A fitted model's guesses for real and hypothetical materials (not first-principles results)

triclinic LaSrO<sub>4</sub>(-111) surface [P-1, triclinic], from the bulk band edges / ML-HSE06 hybrid DFT / ionization potential (IP) 5.4 eV
a-Si<sub>0.55</sub>Sc<sub>0.23</sub>Ta<sub>0.22</sub>O<sub>x</sub>N<sub>y</sub> (N/(N+O) = 0.2) / ML-r2SCAN meta-GGA (remark: a learned potential made the glass) / predicted energy gap including band tails 3.1 eV
orthorhombic WPaTlO<sub>6</sub> [Imma, orthorhombic] / ML-r2SCAN meta-GGA / high-frequency dielectric constant ε<sub>∞</sub> (r2SCAN) 5.0
a-B<sub>45</sub>C<sub>50</sub>N<sub>5</sub> (mass density 1.539 g cm⁻³) / ML-r2SCAN+rVV10 (remark: a learned potential made the glass) / Young's modulus of elasticity 128 GPa
tetragonal FePd<sub>2</sub>Ti<sub>3</sub> [P4mm, tetragonal] / ML-r2SCAN meta-GGA / predicted band gap 0.0 eV
a-Zr<sub>0.67</sub>Ti<sub>0.23</sub>Ta<sub>0.1</sub>O<sub>2.05</sub> / ML-r2SCAN meta-GGA (remark: a learned potential made the glass) / static k value 24
hexagonal Ga<sub>2</sub>InSc [P6<sub>3</sub>/mmc, hexagonal] / ML-r2SCAN meta-GGA / unscreened plasma frequency 4.9 eV
OsSb<sub>2</sub> (010) [Pnnm] covered by AlGaAs<sub>2</sub> (001) [P-4m2] [zincblende (100)] / ML-r2SCAN+rVV10 with HSE06 band edges / hole barrier from AlGaAs<sub>2</sub> into OsSb<sub>2</sub> 0.1 eV
ScTaO<sub>4</sub> (010) [P2/c] covered by AlGaAs<sub>2</sub> (100) [P-4m2] [zincblende (110)] / ML-r2SCAN+rVV10 with HSE06 band edges / hole barrier from AlGaAs<sub>2</sub> into ScTaO<sub>4</sub> 4.0 eV
trigonal Gd<sub>2</sub>H<sub>2</sub>IBr<sub>3</sub> [P3m1, trigonal] / ML-r2SCAN+rVV10 / effective mass of a hole (m*<sub>h</sub>) 1.6 m₀
HfSiO<sub>4</sub>–Hf<sub>3</sub>Pt interface / ML-r2SCAN meta-GGA (remark: a learned potential made the glass; this method failed a lab check) / EWF 3.9 eV
β-(In<sub>x</sub>Ga<sub>1−x</sub>)<sub>2</sub>O<sub>3</sub> (x = 0.125)/β-Al<sub>x</sub>In<sub>1−x</sub>GaO<sub>3</sub> (x = 0.5) grown on β-Al<sub>0.5</sub>In<sub>0.25</sub>Ga<sub>1.25</sub>O<sub>3</sub>(010) / an ML model of a dielectric-dependent hybrid with spin–orbit coupling (remark: this method failed a lab check) / electron barrier from β-In<sub>0.25</sub>Ga<sub>1.75</sub>O<sub>3</sub> into β-Al<sub>0.5</sub>In<sub>0.5</sub>GaO<sub>3</sub> 0.1 eV
Al<sub>x</sub>Ga<sub>1−x</sub>N (x = 0.75)/In<sub>0.25</sub>Al<sub>0.125</sub>Ga<sub>0.625</sub>N grown on GaN(10−10) / ML-HSE06 with spin–orbit coupling (remark: this method failed a lab check) / electron barrier from Al<sub>0.75</sub>Ga<sub>0.25</sub>N into In<sub>0.25</sub>Al<sub>0.125</sub>Ga<sub>0.625</sub>N -1.2 eV
orthorhombic ZrInY [Cmcm, orthorhombic] / ML-r2SCAN meta-GGA / unscreened plasma frequency 3.0 eV
triclinic HgCoZnCl<sub>4</sub>F<sub>4</sub> [P-1, triclinic] / ML-r2SCAN+rVV10 / predicted band gap 0.2 eV
tetragonal LiSrTeF [P4/nmm, tetragonal], vacant tellurium site / ML-HSE06 hybrid DFT (remark: further charges may be stable) / E(0/-) - E<sub>VBM</sub> 3.3 eV
TiAlN<sub>2</sub> (001) [P4/mmm] [rock salt (100)]/Sc<sub>3</sub>InN (100) [Pm-3m] stack / ML-r2SCAN+rVV10 (remark: this method failed a lab check) / work of separation W<sub>sep</sub> 2.7 J m⁻²
Al<sub>0.1875</sub>Ga<sub>0.8125</sub>As<sub>0.75</sub>P<sub>0.25</sub>/Al<sub>x</sub>Ga<sub>1−x</sub>P (x = 0.5) grown on GaAs(001) / ML-HSE06 with spin–orbit coupling (remark: this method failed a lab check) / hole barrier from Al<sub>0.1875</sub>Ga<sub>0.8125</sub>As<sub>0.75</sub>P<sub>0.25</sub> into Al<sub>0.5</sub>Ga<sub>0.5</sub>P 0.4 eV
Tl2MoO6 [P63/mcm] / ML-HSE06 hybrid DFT / ε<sub>∞</sub> 6.2
monoclinic W<sub>2</sub>Al<sub>10</sub>ThC<sub>14</sub>(001) surface [C2/m, monoclinic] / ML-RPBE / DFT-RPBE adsorption energy E<sub>ads</sub> of H -0.6 eV
cubic GaPtSi [F-43m, cubic] / ML-r2SCAN meta-GGA / G-modulus 26 GPa
orthorhombic calcium indium oxide [Cccm, orthorhombic], indium antisite on the oxygen site, in the growth that favours it most / ML-r2SCAN with HSE06 band edges (remark: further charges may be stable) / formation energy for E<sub>F</sub> in the middle of the band gap 2.0 eV
a-Ge<sub>10</sub>Si<sub>17</sub>Te<sub>73</sub> / an ML model of a learned potential / density ρ 4.8 g/cc
Cs<sub>2</sub>O (100) [Fm-3m]/Bi<sub>2</sub>In<sub>4</sub>S<sub>9</sub> (001) [P2<sub>1</sub>/m] stack / ML-r2SCAN+rVV10 (remark: this method failed a lab check) / work of separation W<sub>sep</sub> 0.6 J m⁻²